ML-DFT (r2SCAN) gives ZnScPSe (R3m) a mean lattice thermal conductivity with one isotope of each element at 300 K by the Boltzmann equation in r2SCAN of 8.3 W/(m K).
ML-DFT (r2SCAN) gives AlB2NO7 (P2/c) (at 300 K) an isotopically pure lattice thermal conductivity of 8.3 W/(m K).
ML-r²SCAN+rVV10 gives Ag₄Ge₂Te₃S₃ (R3c) (temperature: 300) a mean lattice thermal conductivity with one isotope of each element at 300 K by the Boltzmann equation in r2SCAN of 0.297 W/(m K).
ML-r²SCAN+U gives Mn2VCrO4 (P-1) (at 300 K) an isotopically pure lattice thermal conductivity of 14.2 W/(m K).
ML-r²SCAN+rVV10 gives Ba₄GeSe₅ (I4) (at 300 K) an isotopically pure lattice thermal conductivity of 0.99 W/(m K).
ML-r²SCAN+U gives Li₃Ni(CO₃)(AsO₄) (P2₁/m) (at 300 K) an isotopically pure lattice thermal conductivity of 3.9 W/(m K).
ML-r²SCAN+rVV10 gives GaVMo₃S₈ (R3m) (at 300 K) an isotopically pure lattice thermal conductivity of 15.2 W/(m K).
ML-DFT (r2SCAN) predicts that SrIn₂Ge₂O₈ (P-3) (at 300 K) has an isotopically pure lattice thermal conductivity of 2.70 W/(m K).